formula; functional; interface energy [J/m²]
LaPd5/silicon(001) Schottky junction, with interfacial S; ML-r²SCAN; -1.0
PtSn2/boron phosphide (110) Schottky junction; ML-r²SCAN; 1.6
PdCu/diamond(111) Schottky junction; ML-r²SCAN; 3.8
RhSn2/boron phosphide (110) Schottky junction; ML-r²SCAN; 1.7
VPd2/Ga2AsP(110) Schottky junction; ML-r²SCAN; 0.3
iridium monosilicide/AlGaN2(000-1) Schottky junction; ML-r²SCAN; 1.7
LaCu2/gallium antimonide (001) Schottky junction; ML-r²SCAN; -1.1
Pd3P/diamond(110) Schottky junction; ML-r²SCAN; 4.4
AuCu on Si(111), with segregated Te; ML-r²SCAN; 0.7
hafnium disilicide/InAlAs2(110) Schottky junction; ML-r²SCAN; 0.7
Mo3Ge on 6H-SiC(000-1); ML-r²SCAN; 2.1
FeNi/aluminum arsenide (110) Schottky junction; ML-r²SCAN; 2.1
Pd2Ga/H-terminated diamond(111) Schottky junction; ML-r²SCAN; 0.2
ErSb on β-Ga2O3(-201); ML-r²SCAN; -3.2
Mg2Au on GaP(001); ML-r²SCAN; 0.6
tantalum/c-BN(110) Schottky junction; ML-r²SCAN; 3.0